Values estimated by a neural network for materials that may not exist (not calculations).

According to ML-r2SCAN+U shifted to the HSE06 gap, BaCr(AsO4)2 [C2/m] has an ideal PCE at 0.5 μm absorber thickness (direct transitions only) of 12 %.
At the ML-r2SCAN+rVV10 shifted to the HSE06 gap level, USc2Cs3S6 [C2/m, monoclinic] shows an ideal PCE at 0.5 μm absorber thickness (direct transitions only) of 28 %.
According to ML-r2SCAN+U+rVV10 shifted to the HSE06 gap, C4H8MnCl2O6 [C2/c, monoclinic] has an ideal PCE at 0.5 μm absorber thickness (direct transitions only) of 0 %.
According to ML-r2SCAN+rVV10 shifted to the HSE06 gap, Ce2Li3NaCs6Cl18 [P1, triclinic] has an ideal PCE at 0.5 μm absorber thickness (direct transitions only) of 5 %.
According to ML-r2SCAN shifted to the HSE06 gap, SnK2Se3O12 [R-3m, rhombohedral] has an ideal PCE at 0.5 μm absorber thickness (direct transitions only) of 0 %.
At the ML-r2SCAN+rVV10 shifted to the HSE06 gap level, K3ReAg6P3Br19Cl3 [P-1] shows an ideal PCE at 0.5 μm absorber thickness (direct transitions only) of 10 %.
According to ML-r2SCAN+rVV10 shifted to the HSE06 gap, TlSnGe2BiSe5 [C2/c, monoclinic] has an ideal PCE at 0.5 μm absorber thickness (direct transitions only) of 18 %.
According to ML-r2SCAN+rVV10 shifted to the HSE06 gap, Mg4Te3S [Pmn21, orthorhombic] has an ideal PCE at 0.5 μm absorber thickness (direct transitions only) of 1 %.
According to ML-r2SCAN shifted to the HSE06 gap, NaH18C9SeN13 [P21, monoclinic] has an ideal PCE at 0.5 μm absorber thickness (direct transitions only) of 0 %.
According to ML-r2SCAN shifted to the HSE06 gap, CaB2S4O16 [P-1, triclinic] has an ideal PCE at 0.5 μm absorber thickness (direct transitions only) of 0 %.
According to ML-r2SCAN shifted to the HSE06 gap + SOC, HgBiCsTe3 [Cmcm, orthorhombic] has an ideal PCE at 0.5 μm absorber thickness (direct transitions only) of 12 %.
At the ML-r2SCAN+rVV10 shifted to the HSE06 gap level, CsCuInCl6 [C2] shows an ideal PCE at 0.5 μm absorber thickness (direct transitions only) of 2 %.
According to ML-r2SCAN shifted to the HSE06 gap, Y3CuSnS7 [P63] has an ideal PCE at 0.5 μm absorber thickness (direct transitions only) of 7 %.
According to ML-r2SCAN shifted to the HSE06 gap, MnFeOSe [Pca21, orthorhombic] has an ideal PCE at 0.5 μm absorber thickness (direct transitions only) of 16 %.
According to ML-r2SCAN+rVV10 shifted to the HSE06 gap, Bi2Sr3Ba3N2 [P63/mmc, hexagonal] has an ideal PCE at 0.5 μm absorber thickness (direct transitions only) of 29 %.
At the ML-r2SCAN shifted to the HSE06 gap level, Pb2InNpCa2O9 [C2221, orthorhombic] shows an ideal PCE at 0.5 μm absorber thickness (direct transitions only) of 19 %.